Learned estimates of DFT results for possibly hypothetical materials:

Pnma CaTiO3(001) on Fd-3m SrPd2(100), fit 2; ML-r2SCAN+rVV10 (remark: this method failed a lab check); work of separation 1.43 J/m²
rubidium hexachlorotellurate (100)/PZT 50/50 (110) [perovskite (100)] junction; ML-r2SCAN+rVV10 (remark: this method failed a lab check); work of separation 0.45 J/m²